"Cu3.4Pd0.6O3","ML-estimated direct band gap","1.4 electron-volts"